Calculated results with some random noise added

At the approximate HSE06 level, the (Vac<sub>In</sub>–Si<sub>In</sub>) defect complex in zinc-blende indium(III) phosphide (F-43m) (remark: Si_In–v_In can rearrange into a lower defect; v_In(0) can rearrange into a lower defect; the host may rearrange around v_In(0); v_In can rearrange into a lower defect) shows a binding energy (positive if they attract) (between neutral defects) of 1.39 eV.
At the approximate HSE06 level, Sn migration by the interstitial mechanism in SiC (P63mc) (4H, charge +2) shows a migration barrier (within the (0 0 1) plane) of 3.58 eV.
At the approximate HSE06 level, the (F<sub>O</sub>–Ba<sub>Hf</sub>) defect complex in monoclinic hafnium dioxide (P2<sub>1</sub>/c) shows a binding energy (positive if they attract) (Ba_Hf(-2) + F_O(-1) → Ba_Hf–F_O(-3)) of 1.02 eV.
At the approximate HSE06 level, Sr on La's site next to a vacancy of Al in rhombohedral LaAlO3 (R-3c) (remark: the host may rearrange around Sr_La–v_Al(0)) shows a transition level below conduction band (0/-4) of 4.02 eV.
According to approximate HSE06, the (P<sub>Si</sub>–La<sub>Hf</sub>) defect complex in zircon-type hafnium orthosilicate has a binding energy (positive if they attract) (between neutral defects) of 7.16 eV.
According to approximate HSE06, N on O's site next to interstitial Cu in alpha-Al2O3 (R-3c) has a binding energy (positive if they attract) (N_O(+1) + Cu_i(+2) → N_O–Cu_i(+3)) of 0.08 eV.
According to approximate HSE06, diffusion of interstitial vanadium in lanthanum(III) oxide (P-3m1) (hexagonal, 2+ charge state, unpaired electrons: 3) (remark: The lowest form's or the saddle's largest moves, in the smaller cell and then in HSE06, add up to over 0.8 Å, so HSE06's value is less sure) has a migration barrier (within the (0 0 1) plane) of 1.59 eV.
At the approximate HSE06 level, La on Hf's site next to Mg on Hf's site in HfZrO4 (Pc) (an ordered alloy) shows a binding energy (positive if they attract) (Fermi level at the conduction band's bottom) of -0.39 eV.
According to approximate HSE06, the (Ni<sub>i</sub>–Zn<sub>Si</sub>) defect complex in diamond cubic silicon (Fd-3m) has a binding energy (positive if they attract) (Zn_Si(-1) + Ni_i(0) → Zn_Si–Ni_i(-1)) of 0.61 eV.
At the approximate HSE06 level, the (H<sub>i</sub>–N<sub>B</sub>) defect complex in hexagonal boron nitride shows a transition level below conduction band (+1/0) of 2.85 eV.
At the approximate r2SCAN level, diffusion of interstitial ruthenium in boron arsenide (F-43m) (zinc-blende, neutral charge state, unpaired electrons: 2) shows a migration barrier (in all three dimensions) of 2.3 eV.
According to approximate HSE06, the (Si<sub>Ge</sub>–Si<sub>Ge</sub>) defect complex in alpha-quartz germanium oxide (P3<sub>1</sub>21) has a binding energy (positive if they attract) (Fermi level at mid-gap) of -0.1 eV.
At the approximate HSE06 level, B on Ga's site next to Cu on Ga's site in zinc-blende GaAs (F-43m) shows a binding energy (positive if they attract) (between neutral defects) of 0.16 eV.
According to approximate HSE06, the (Bi<sub>Ge</sub>–Bi<sub>Ge</sub>) defect complex in diamond-cubic germanium (Fd-3m) has a transition level below conduction band (+2/0) of 0.68 eV.
At the approximate HSE06 level, Cl on Se's site next to a vacancy of W in 2H-WSe2 (P63/mmc) shows a binding energy (positive if they attract) (between neutral defects) of 3.08 eV.
According to approximate r2SCAN, indium-vacancy-assisted migration of indium-site scandium in indium sesquioxide (Ia-3) (bixbyite, 3- charge state) has a migration barrier (in all three dimensions) of 2.29 eV.
According to approximate HSE06, the (S<sub>C</sub>–P<sub>C</sub>) defect complex in carbon (Fd-3m) (remark: P_C–S_C(+3) may not be converged) has a binding energy (positive if they attract) (Fermi level at the valence band's top) of -3.16 eV.
According to approximate HSE06, the (Vac<sub>Si</sub>–C<sub>Si</sub>) defect complex in beta-silicon nitride (remark: some electrons of C_Si–v_Si(-6) may be the host's own; C_Si–v_Si(-6) may not be converged; C_Si–v_Si can rearrange into a lower defect; v_Si(-4) may not be converged; v_Si can rearrange into a lower defect) has a binding energy (positive if they attract) (C_Si(-2) + v_Si(-4) → C_Si–v_Si(-6)) of -1.09 eV.
At the approximate HSE06 level, the (Cu<sub>i</sub>–N<sub>O</sub>) defect complex in α-quartz silicon dioxide (P3<sub>2</sub>21) (remark: the host may rearrange around N_O–Cu_i(-2)) shows a transition level above valence band (0/-2) of 6.27 eV.
According to approximate HSE06, the (Mn<sub>Ga</sub>–Mg<sub>Ga</sub>) defect complex in wurtzite gallium(III) nitride (P6<sub>3</sub>mc) has a transition level above valence band (-1/-2) of 2.09 eV.
At the approximate HSE06 level, the (F<sub>i</sub>–C<sub>O</sub>) defect complex in monoclinic zirconium oxide (remark: C_O–F_i(+2) can rearrange into a lower defect; C_O–F_i(0) can rearrange into a lower defect; the host may rearrange around C_O–F_i(0); C_O–F_i can rearrange into a lower defect) shows a transition level above valence band (+2/0) of 3.26 eV.
At the approximate HSE06 level, the (Zn<sub>Ga</sub>–Li<sub>Ga</sub>) defect complex in beta-gallia (remark: the host may rearrange around Li_Ga–Zn_Ga(+1)) shows a transition level above valence band (+1/0) of 1.48 eV.
According to approximate HSE06, the (Li<sub>Zn</sub>–Cu<sub>Zn</sub>) defect complex in wurtzite zinc(II) oxide (P6<sub>3</sub>mc) (remark: a level of Li_Zn(0) may be missing; Li_Zn probably holds its hole too weakly here) has a binding energy (positive if they attract) (between neutral defects) of 1.11 eV.
According to approximate r2SCAN, diffusion of interstitial hafnium in calcium fluoride (Fm-3m) (fluorite-type, 2+ charge state, unpaired electrons: 2) has a migration barrier (in all three dimensions) of 2.74 eV.
At the approximate r2SCAN level, Si migration by the vacancy mechanism in Ru (P63/mmc) (hcp, on Ru's site, paired with a vacancy of Ru) shows a migration barrier (in all three dimensions) of 1.5 eV.
According to approximate HSE06, the (N<sub>O</sub>–N<sub>O</sub>) defect complex in cubic yttrium(III) oxide (Ia-3) has a binding energy (positive if they attract) (N_O(0) + N_O(+1) → N_O–N_O(+1)) of 2.73 eV.
At the approximate r2SCAN level, molybdenum-vacancy-assisted migration of molybdenum-site platinum in molybdenum (Im-3m) (bcc) shows a migration barrier (in all three dimensions) of 1.2 eV.
According to approximate HSE06, the (Si<sub>Al</sub>–Be<sub>Al</sub>) defect complex in wurtzite aluminum nitride has a transition level above valence band (+1/0) of 0.45 eV.
According to approximate HSE06, diffusion of interstitial potassium in aluminum arsenide (F-43m) (zinc-blende, 1+ charge state) has a migration barrier (in all three dimensions) of 1.25 eV.
At the approximate HSE06 level, the (H<sub>i</sub>–O<sub>S</sub>) defect complex in 2H-molybdenum(IV) sulfide shows a binding energy (positive if they attract) (O_S(0) + H_i(+1) → O_S–H_i(+1)) of 0.92 eV.
At the approximate HSE06 level, the (In<sub>Sn</sub>–F<sub>O</sub>) defect complex in rutile stannic oxide shows a binding energy (positive if they attract) (F_O(+1) + In_Sn(0) → F_O–In_Sn(+1)) of 0.14 eV.
According to approximate HSE06, zinc-vacancy-assisted migration of zinc-site gallium in zinc(II) sulfide (F-43m) (zinc-blende, 1- charge state) has a migration barrier (in all three dimensions) of 1.78 eV.